## Zn$_{3}$Mg$_{2}$Sc in No. 33
ML-HSE06 hybrid DFT results
estimated band gap: 0.00 eV

## Sn$_{3}$Zr$_{3}$P$_{8}$ in No. 166
ML-HSE06 hybrid DFT results
estimated band gap: 0.00 eV

## Cr$_{2}$NbS$_{8}$F in No. 6
ML-HSE06+D3 results
estimated band gap: 1.10 eV

## Ta(HAsO$_{4}$)$_{2}$·H$_{2}$O in No. 14
ML-HSE06 hybrid DFT results
estimated band gap: 3.91 eV